These calculated values have been blurred a little, so none is exact

[approximate HSE06] hafnon, HfSiO4, B at a site normally held by Si and one N atom in place of a host O atom on neighbouring sites: transition level above valence band (-1/-2) = 3.63 eV
[approximate HSE06] polar orthorhombic HfO2, hafnium vacancy (remark: v_Hf(-4) may not be converged; v_Hf can rearrange into a lower defect): location of ε(-2/-4) above the valence band edge = 2.03 eV
[approximate HSE06] zircon, ZrSiO4, P on Si's site next to P on Si's site: position of the 0/-2 level above the VBM = 6.03 eV
[approximate HSE06] bixbyite Sc2O3, 1NN complex of the O monovacancy with Zr at a site normally held by Sc: E(0/-1) − E_VBM = 5.27 eV